Surrogate-model predictions

{"compound": "monoclinic HfO2", "system": "Ba_Hf-Li_Hf pair", "method": "ML-HSE06", "remark": "shallow levels aren't counted", "energy of the -3/-5 transition above the valence band top [eV]": 2.83}